- monoclinic Hg₁₂SnTe₆Se₇S₃ in P2/m: ML-r²SCAN+rVV10 (remark: without LO-TO splitting) top zone-centre optical mode 279 1/cm
- trigonal SrGeTeO₆ in P312, Li substituting for Sr, defect formation energy minimized over growth conditions: ML-r²SCAN with HSE06 band edges (remark: further charges may be stable) defect formation energy at mid-gap 1.76 eV